Approximate values: calculated results with some random noise added.

Estimated transfer energy from bulk Ge to bulk GaAs for Cu in an interfacial interstitial site of the GaAs/Ge(110) heterostructure (1.46·10¹⁴ at./cm²) (remark: another sort of site lies lower) (approximate HSE06 hybrid DFT): about 0.2 eV.
The table lists the approximate HSE06 hybrid DFT binding energy of the complex (energy released on pairing) for neutral pair from neutral constituents for Lu(Hf)–S(O) in monoclinic HfO₂ (remark: a level of Lu_Hf–S_O may be missing) as 1.59 eV.
For Zr₃Ga₂ in contact with c-BN(110) (remark: this method failed its lab check), the approximate r2SCAN with HSE06 band edges Schottky barrier to the valence band is 3.29 eV.
In approximate r2SCAN meta-GGA, the barrier height for holes going from In₀.₂₅Ga₀.₇₅N to GaN associated with the In₀.₂₅Ga₀.₇₅N/GaN(0001) heterojunction is 0.4 eV.
The predicted migration energy (Em) parallel to [0 0 1] for Ptᵢ migration in rutile SnO₂ (+2 charge state), using approximate r2SCAN meta-GGA, is about 0.9 eV.
The approximate r2SCAN meta-GGA functional places the energy difference ΔE for As-site substitution in the first In₀.₂₅Ga₀.₇₅As atomic layer, measured from the main interface site for selenium occupying the arsenic site at the boundary between the In₀.₂₅Ga₀.₇₅As layer and the underlying GaAs(001) (1.56·10¹⁴ at./cm²) at 0.0 eV.
This section concerns MgAl₂Se₄(0001) on a magnesium fluoride (110) substrate, whose barrier height for electrons going from MgF₂ to MgAl₂Se₄ in approximate r2SCAN+rVV10 with HSE06 band edges is -1.9 eV.
Question: For gold diantimonide in contact with InAlAs₂(001) (remark: this method failed its lab check), what is the Schottky barrier to the conduction band in approximate r2SCAN with HSE06 band edges? Answer: about 0.73 eV.
Applied to F(O)–V(Ti) in anatase TiO₂ (remark: the host may rearrange around F_O–v_Ti(0)), approximate HSE06 hybrid DFT gives the metastable charge-state transition level (0/−1) under the CBM as 1.63 eV.
Next is N in place of P at the interface of In0.5Al0.5P on In0.5Ga0.5P(001) (1.55×10¹⁴ per cm²), where approximate HSE06 hybrid DFT puts the ΔE_seg (In₀.₅Ga₀.₅P bulk → interface) at -0.6 eV.
For the work of separation (WoS) for arsenic(0001) grown on Ti₂AlC(0001), the approximate r2SCAN+rVV10 value is about 2.3 J/m2.
Property: grain boundary segregation free energy; system: Ti in Pt at 500 K; approximate r2SCAN meta-GGA value: about -0.23 eV.
System: the Mn-on-Ga or Mn-on-In substitutional defect at the interface of In₀.₂₅Ga₀.₇₅As on (001) GaAs (1.56·10¹⁴ at./cm²); functional: approximate r2SCAN meta-GGA; energy at the Ga site in bulk GaAs relative to the main interface site: 0.2 eV.
System: Ru₂Si in contact with silicon(001), with H segregated at the interface (remark: this method failed its lab check); functional: approximate r2SCAN with HSE06 band edges; Schottky barrier to the conduction band: 0.51 eV.
Checked the approximate r2SCAN meta-GGA highest transition-state energy among solute hops for In migration by the vacancy mechanism in GaSb (F-43m, zinc-blende, on Ga's site, paired with a vacancy of Ga, charge -3) and got 1.92 eV.
The predicted transfer energy from bulk Si to bulk Si₀.₇₅Ge₀.₂₅ for tellurium occupying Ge or Si lattice sites at the interface of Si₀.₇₅Ge₀.₂₅ on (110)-oriented silicon (1.19·10¹⁴ at./cm²) (remark: the alloy is an ordered stand-in), using approximate r2SCAN meta-GGA, is -0.22 eV.
Approximate PBE0 | Na(Ca)–O(F) in CaF₂ (Fm3̄m, no. 225) | binding energy of the complex (energy released on pairing) for Na(Ca)⁻¹ + O(F)⁰ → (Na(Ca)–O(F))⁻¹ | about 0.1 eV
Within approximate HSE06 hybrid DFT, the solute segregation energy ΔE_seg referenced to a bulk-like site in Si for substitutional Zn on Ge or Si sites at the Si/Si₀.₇₅Ge₀.₂₅(001) heterointerface (1.66·10¹⁴ at./cm²) (remark: the alloy is an ordered stand-in) comes to -0.37 eV.
